Surrogate-model predictions

FeCo(110)/BaCO3(001) interface | ML-predicted r2SCAN+rVV10 (remark: this method failed a lab check: work of separation) | work of separation 0.4 J/m²